Estimated by a model fitted to DFT

formula	theory	remark	work of separation [J/m²]
Fm-3m Au(100) on P42/mnm GeO2(100)	ML-r2SCAN+rVV10	this method failed a lab check: work of separation	0.57
MoP (10-11)/ZrPtGe (001) interface	ML-r2SCAN+rVV10	-	3.18
SrSn (010)/AuZn (110) interface	ML-r2SCAN+rVV10	-	1.39
ZrC (100)/MgO (100) interface	ML-r2SCAN+rVV10	this method failed a lab check: work of separation	0.66
ZnTe (110)/CuInO2 (01-12) interface	ML-r2SCAN+rVV10	-	0.83
TaB2 (0001)/FePt (001) interface	ML-r2SCAN+rVV10	-	6.22
NaCl (110)/ZnGeP2 (101) interface	ML-r2SCAN+rVV10	-	0.45
interface between Co (0001) and Ca-terminated CaZrO3 (010)	ML-r2SCAN+rVV10	this method failed a lab check: a work of adhesion's change between two substrates	1.16
W5Si3 (100)/KI (100) interface	ML-r2SCAN+rVV10	this method failed a lab check: work of separation	0.64
Cs2O (10-14)/RbLaS2 (10-11) interface	ML-r2SCAN+rVV10	-	0.45
NaLuS2 (10-14)/Rb2Se (110) interface	ML-r2SCAN+rVV10	-	0.56
PtCoO2 (0001)/InN (0001)A interface	ML-r2SCAN+rVV10	this method failed a lab check: work of separation	3.88